Crystal, Space group, Case, Theory, Remark, VBM depth below vacuum [eV]
Nb2AsS10, P21212, "(010) surface, from the bulk band edges", ML-HSE06, -, 6.28
Mg9Zn6N5F15, C2/c, "(112) surface, from the bulk band edges", ML-HSE06, -, 5.43
Ba2AlS4, P-1, "(001) surface, from the bulk band edges", ML-r2SCAN+rVV10, -, 4.03
Cs2Sc4O7, P-31m, "(10-11) surface, from the bulk band edges", ML-HSE06, -, 4.86
CsAg2VSe3S, C2, "(221) surface, from the bulk band edges", ML-r2SCAN, -, 4.98
HfTiO4, P2/c, "(010) surface, from the bulk band edges", ML-r2SCAN, -, 8.14
CeWO4, I41/a, "(112) surface, from the bulk band edges", ML-r2SCAN+U, -, 4.23
RbSO2F, P21/m, "(10-2) surface, from the bulk band edges", ML-r2SCAN, -, 6.44
InAlTe3, R-3, "(0001) surface, from the bulk band edges", ML-r2SCAN+rVV10, -, 5.59
Cu2BeSiSe4, I-42m, "(101) surface, from the bulk band edges", ML-r2SCAN, -, 5.20
K3BiBr6, P21/c, "(102) surface, from the bulk band edges", ML-r2SCAN+rVV10, -, 6.52
Si2Sb2H7, P-1, "(100) surface, from the bulk band edges", ML-HSE06, -, 5.38
Na2PtC2, P-3m1, "(10-10) surface, from the bulk band edges", ML-HSE06, -, 3.19
Tl3YBi2S6, C2/m, "(11-2) surface, from the bulk band edges", ML-HSE06, -, 4.84
LiZnScF6, P-31c, "(10-12) surface, from the bulk band edges", ML-HSE06, -, 10.91
GaVO4, Cmcm, "(010) surface, from the bulk band edges", ML-r2SCAN, -, 9.26
K2ZnS2, Ibam, "(021) surface, from the bulk band edges", ML-HSE06, -, 4.80
BaZr2O5, Pnma, "(100) surface, from the bulk band edges", ML-HSE06, -, 5.51
BaGa2As2, P21/m, "(001) surface, from the bulk band edges", ML-r2SCAN+rVV10, -, 3.47
CuAlGeSe4, I-4, "(100) surface, from the bulk band edges", ML-HSE06, -, 6.40
TlCoAsO4, P21, "(012) surface, from the bulk band edges", ML-HSE06, -, 6.89
InP, P63mc, "(21-30) surface, from the bulk band edges", ML-r2SCAN, -, 5.33
CuMg2GaSe4, I-42m, "(001) surface, from the bulk band edges", ML-HSE06, -, 6.90
Al2WO6, P-31m, "(21-30) surface, from the bulk band edges", ML-HSE06, -, 8.70
CdSi2O5, Pnma, "(110) surface, from the bulk band edges", ML-HSE06, -, 8.98
MnMo2F12, P-1, "(001) surface, from the bulk band edges", ML-HSE06, -, 8.31
BePO2N, Cm, "(010) surface, from the bulk band edges", ML-r2SCAN, -, 7.55
PrY3Se6, Pm-3, "(221) surface, from the bulk band edges", ML-HSE06, 4f levels left out, 6.12
PdSiN2, Pna21, "(100) surface, from the bulk band edges", ML-HSE06, -, 6.06
Li2Ca8O9, R-3m, "(10-17) surface, from the bulk band edges", ML-r2SCAN, -, 4.27
AgIn3As2Te2, P-4m2, "(100) surface, from the bulk band edges", ML-HSE06, -, 5.17
LiMgCrF6, P-31c, "(10-10) surface, from the bulk band edges", ML-r2SCAN+U, -, 7.58